## tetragonal Nb3Si2(111)/tetragonal PrOBr(001) interface
ML-r2SCAN+rVV10 with HSE06 band edges results
remark: this method failed a lab check; 4f levels left out
n-type SBH: 1.35 eV

## tetragonal TiH2(101)/scheelite-type SrZnF4(112) interface
ML-r2SCAN+rVV10 with HSE06 band edges results
remark: this method failed a lab check
n-type SBH: 1.59 eV